Machine-learning estimates, not calculations

With surrogate r2SCAN+rVV10, we obtain for KPrO2 (10-14) (R-3m) on HfO2 (100) (P42/nmc) a work of separation of 1.57 J m-2.

Calculations on MoO2 (101) (P42/mnm) on NbRu (111) (P4/mmm) with surrogate r2SCAN+rVV10 yield a work of separation of 3.35 J m-2.

Calculations on TiTc (110) (Pm-3m) on HfSiO4 (100) (I41/amd) with surrogate r2SCAN+rVV10 (remark: this method failed a lab check: work of separation) yield a work of separation of 1.4 J m-2.

Calculations on HfH2 (101) (I4/mmm) on NbP (001) (I41md) with surrogate r2SCAN+rVV10 yield a work of separation of 3.15 J m-2.

Calculations on W (110) (Im-3m) on LaPd3 (100) (Pm-3m) with surrogate r2SCAN+rVV10 yield a work of separation of 4.34 J m-2.

With surrogate r2SCAN+rVV10, we obtain for Ti2AlN (0001) (P63/mmc) on Ac2O3 (0001) (P-3m1) (remark: this method failed a lab check: work of separation) a work of separation of 1.7 J m-2.

With surrogate r2SCAN+rVV10, we obtain for TbHg (100) (Pm-3m) on CaZnF4 (101) (I41/a) (remark: this method failed a lab check: work of separation) a work of separation of 2.36 J m-2.

With surrogate r2SCAN+rVV10, we obtain for TiSi (210) (FeB type) covered by Ni (001) (remark: this method has passed no lab check, and failed one on pairs that react) a work of separation of 4.59 J m-2.

With surrogate r2SCAN+rVV10, we obtain for CuInTe2 (110) (I-42d) on HfPdSn (110) (F-43m) a work of separation of 2.06 J m-2.

Calculations on PdGe (111) (Pnma) on NdHg (110) (Pm-3m) with surrogate r2SCAN+rVV10 yield a work of separation of 2.34 J m-2.

With surrogate r2SCAN+rVV10, we obtain for BaSrTi2O6 (100) (I4mm) [perovskite (110)] on PtP2 (110) (Pa-3) a work of separation of 1.44 J m-2.

Calculations on FePt (001) (P4/mmm) on FeRh (100) (Pm-3m) with surrogate r2SCAN+rVV10 yield a work of separation of 5.76 J m-2.

Calculations on Sr (10-11) (P63/mmc) on KErS2 (10-14) (R-3m) with surrogate r2SCAN+rVV10 (remark: this method failed a lab check: work of separation) yield a work of separation of 0.94 J m-2.

Calculations on PbSb2O6 (10-12) (P-31m) on GeAsSe (001) (Pnna) with surrogate r2SCAN+rVV10 yield a work of separation of 0.4 J m-2.

With surrogate r2SCAN+rVV10, we obtain for Hf5Te4 (100) (I4/m) on Co2MnSn (111) (Fm-3m) a work of separation of 2.44 J m-2.

Calculations on TaSi2 (10-11) (P6422) on Ge (111) (Fd-3m) with surrogate r2SCAN+rVV10 (remark: this method failed a lab check: work of separation) yield a work of separation of 2.2 J m-2.

With surrogate r2SCAN+rVV10, we obtain for I-42m Cu2CdSiTe4(103) on Cmcm KCuO2(110) a work of separation of 0.4 J m-2.

Calculations on Fe3Al (100) (Fm-3m) on PdP2O6 (010) (Pmna) with surrogate r2SCAN+rVV10 (remark: this method failed a lab check: work of separation) yield a work of separation of 1.29 J m-2.

With surrogate r2SCAN+rVV10, we obtain for CaZrO3 (100) (Pnma) on BaSnO3 (110) (Pm-3m) a work of separation of 3.07 J m-2.

Calculations on Nb4AlC3 (0001) (P63/mmc) on TiW (100) (Fd-3m) [bcc (100)] with surrogate r2SCAN+rVV10 yield a work of separation of 3.98 J m-2.

With surrogate r2SCAN+rVV10, we obtain for Na2S5 (110) (Pnma) on BaZrO3 (110) (Pm-3m) a work of separation of 0.7 J m-2.

Calculations on Cu2O (111) (cuprite type) covered by Sr (001) with surrogate r2SCAN+rVV10 (remark: this method failed a lab check: a work of adhesion's change between two substrates) yield a work of separation of 2.21 J m-2.

With surrogate r2SCAN+rVV10, we obtain for Sc5Ge3 (10-11) (P63/mcm) on Gd2BiO2 (103) (I4/mmm) a work of separation of 1.96 J m-2.

Calculations on CaHBr (001) (P4/nmm) on Lu2Si2O7 (110) (C2/m) with surrogate r2SCAN+rVV10 yield a work of separation of 0.34 J m-2.